| Crystal | Symmetry | Theory | Reflectance at 633 nm [%] |
|---|---|---|---|
| Y$_2$Pt$_5$GaB$_2$ | P4/mbm, #127 | ML-DFT-r2SCAN | 49.7 |
| FePdP$_6$ | C2/m, #12 | ML-DFT-r2SCAN | 47.5 |